amorphous 55Al2O3–45TeO2 (mol%) | ML-r²SCAN+rVV10 (remark: a learned potential made the glass) | density 4.12 g/cm³
amorphous InO0.689N0.541 | ML-r²SCAN+rVV10 (remark: a learned potential made the glass) | density 6.82 g/cm³
amorphous 63ZnO–37WO3 (mol%) | ML-r²SCAN+rVV10 (remark: a learned potential made the glass) | density 5.97 g/cm³
amorphous Ge43Sb24Te33 | ML-r²SCAN+rVV10 (remark: a learned potential made the glass) | density 5.65 g/cm³